A machine-learned model estimated all of the following values to approximate the stated functional; they are not calculations or measurements. Some random noise has been added.

Surrogate r2SCAN+rVV10 | Rh(001) deposited over 8.6 O atoms per square nanometre on 4H-type SiC(10-10) (remark: this method failed its lab check) | relaxed separation work | about 2.31 J/m2
The surrogate HSE06 value of the neutral-state binding energy for a pair of adjacent defects in SiGe (F-43m) comprising substitutional Sr on the Ge site and the Ba-on-Si substitution is about 2.2 eV.
Here the interface segregation energy (referenced to the dopant inside the semiconductor, negative if the best interface site attracts it) for a single vanadium interstitial at the interface of SiGe(110) with an overlayer of CuAl (relaxed from COD 9017528) (remark: an idealized interface) is given by surrogate r2SCAN as -2.44 eV.
With exchange and correlation described by surrogate HSE06, the pair stabilization energy (energy saved by combining two neutral defects into a neutral complex) for one Ru atom in an interstitial position and the Li interstitial in adjacent positions in the Ge (Fd-3m) lattice is 0.93 eV.
Method: surrogate r2SCAN; property: segregation energy per atom (most stable interface position minus a position inside the semiconductor); structure: one Bi atom in place of a host Ge atom sitting between the NiSi film and the Ge(001) surface (remark: an idealized interface); value: -1.8 eV.
For a system consisting of the W(110)/rhombohedral perovskite-type LaAlO3(11-20) interface with 7.4 atoms of C per square nanometre (remark: this method failed a lab check: a work of adhesion's change between two substrates), the surrogate r2SCAN+rVV10 separation energy per unit area (after relaxation, impurity kept on the side that minimizes the energy) is 1.5 J/m2.
With surrogate HSE06, the neutral-interstitial binding energy for a monovacancy with one Mg substituted in its first shell in Si (Fd-3m) with a single Zr interstitial attached is 3.1 eV.
For a complex of interstitial Ag and Be at a site normally held by Si at nearest-neighbour separation in silicon, surrogate HSE06 gives the pair binding strength (energy by which the neutral pair lies below its separate neutral constituents) as 2.0 eV.
In the case of an interstitial vanadium atom at the interface between Zr3In and Si(001) (remark: an idealized interface), the interfacial dopant segregation energy from surrogate r2SCAN is -2.8 eV.
Turning to the Cr(110)/TaN-ended ε-TaN-type TaN(11-21) boundary decorated with 5.7e14 atoms/cm² of P (remark: this method has passed no lab check, and failed one on pairs that react), the surrogate r2SCAN+rVV10 relaxed work of separation (impurity left on the energetically preferred surface) amounts to 2.0 J/m².
In the case of a substitutional Al atom at the interface of La5Si3 (relaxed from COD 1531377) on SiGe(001) (remark: an idealized interface), the interface segregation energy (referenced to the dopant inside the semiconductor, negative if the best interface site attracts it) from surrogate r2SCAN is -1.2 eV.
Method: surrogate r2SCAN; property: relaxed work of separation (impurity left on the energetically preferred surface); structure: the Pt(111)/Ga-ended 211 MAX-type Ti2GaC(0001) interface after the addition of a sheet density of 1.2e15 O atoms per cm² (remark: not checked against measurements); value: about 0.3 J/m².
When an interface between YGe and Ge(001) containing a single Ga atom replacing Ge (remark: an idealized interface) is treated with surrogate r2SCAN, the minimum segregation energy (interface minus semiconductor interior, at the most favourable site) is about -0.4 eV.
